Rough figures, taken from calculations and perturbed at random

compound & symmetry & system & method & remark & result \\
\hline
tetragonal ZrO2 & - & F substituting O and migrating via a O vacancy carrying total charge +1 & approximate r2SCAN & At the highest saddle the closed shell isn't the lowest electronic state & long-range migration barrier (within the (0 0 1) plane) 1.2 eV \\
Si2N2O & Cmc21 & interstitially diffusing Co in the 0 charge state, orthorhombic, unpaired electrons: 1 & approximate r2SCAN & - & kinetic barrier to long-range diffusion (along [0 0 1]) 0.95 eV \\
hafnon, HfSiO4 & - & Au interstitial in charge state -1 & approximate r2SCAN & - & migration barrier (along [0 0 1]) 0.19 eV \\
GaAs & F-43m & +1 state of Ag_i, zinc-blende & approximate r2SCAN & - & kinetic barrier to long-range diffusion (in all three dimensions) 0.06 eV \\
LiTaO3 & - & interstitial Ru in the +4 charge state, rhombohedral, unpaired electrons: 2 & approximate r2SCAN & In r2SCAN the search met a form with two or more host atoms on other elements' sites, 1.9 eV under the path's top & migration barrier (in all three dimensions) 3.12 eV \\
wurtzite beryllium monoxide & P6$_3$mc & vanadium diffusing interstitially, +2 charge state, unpaired electrons: 3 & approximate r²SCAN & - & 2D migration barrier in the (0 0 1) plane 1.74 eV \\
Ga2O3 & C2/m & interstitial nitrogen diffusion, β-phase, charge +3 & approximate r2SCAN & - & activation energy for migration (along [0 1 0]) 0.67 eV \\
YF3 & Pnma & Cu migration by the interstitial mechanism, orthorhombic, charge +2, unpaired electrons: 1 & approximate HSE06 & - & migration energy (along [0 1 0]) 1.68 eV \\